Estimates, from a fitted model

For each compound: ML-estimated band gap [eV]; ML-estimated formation enthalpy [eV per atom]
KZnPH$_2$O$_5$: 5.78 -2.01
Li0.98Cs0.02NbO3: 3.89 -2.78
MgSe$_3$: 1.62 -0.70
cubic Cs$_2$LiBiCl$_6$ [Fm$\bar{3}$m]: 3.49 -1.77
ON$_3$: 4.17 0.37
Rb$_2$Cu$_2$GeO$_4$: 2.91 -1.49
MgTb$_2$Se$_4$: 2.41 -1.92
In$_7$P$_8$Ag$_2$Br$_6$: 1.71 -0.49
In$_4$GeS$_7$: 2.10 -0.65
Pb0.34Sn0.66Se: 0.21 -0.45
Hg(SbSe$_2$)$_2$: 1.05 -0.25
CeZn2F7Ni: 4.16 -2.97
orthorhombic AlPMoO$_7$ [Pnma]: 3.61 -2.50
KCr$_{0.9}$Fe$_{0.1}$Te$_2$O$_6$: 2.50 -1.63
K$_2$Zn$_3$S$_{0.8}$Se$_{3.2}$: 3.03 -1.11
cubic Gd$_3$In$_2$Al$_3$O$_{12}$ [Ia$\bar{3}$d]: 5.03 -3.22
La0.92In0.08N: 1.61 -1.48
Cu$_{2.05}$Ni$_{0.9702}$Sn$_{0.99}$Rh$_{0.0098}$S$_4$: 1.23 -0.45
Sm$_4$Ti$_4$SrO$_{15}$: 3.69 -3.60
Te$_{0.52}$S$_{0.48}$: 1.36 0.01
H2Mn3Ni2O10Sr: 1.52 -1.82
HfS$_{1.69}$Te$_{0.31}$: 1.11 -1.65
LiSN: 2.80 -0.34
monoclinic Ba$_2$Nb$_2$ZnO$_8$ [P2$_1$/c]: 3.93 -2.96